Surrogate-model predictions

* LaAlO3 in R-3c, Ta migration by the interstitial mechanism, rhombohedral, charge +2: ML-estimated r2SCAN migration barrier 2.48 eV
* 3C-silicon carbide, migration of the Re interstitial, q = 0: ML-r2SCAN migration barrier 1.77 eV
* Si in Fd-3m, As migration by the interstitial mechanism, diamond-cubic, charge +3: estimated HSE06 migration barrier 1.38 eV
* ordered zinc-blende In0.5Ga0.5As, migration of the Hf interstitial, q = 0: ML-predicted HSE06 migration barrier 1.16 eV
* monoclinic hafnium oxide, diffusion of the In_Hf-V_Hf complex, q = -5: estimated r2SCAN migration barrier 2.27 eV
* C in Fd-3m, Al migration by the vacancy mechanism, diamond-cubic, on C's site, paired with a vacancy of C, charge 0: ML-estimated HSE06 migration barrier 8.51 eV
* wurtzite beryllium oxide, migration of the Ga interstitial, q = +1: ML-estimated r2SCAN migration barrier 0.96 eV
* LiTaO3 in R3c, Ru migration by the interstitial mechanism, rhombohedral, charge +2: ML-HSE06 migration barrier 2.47 eV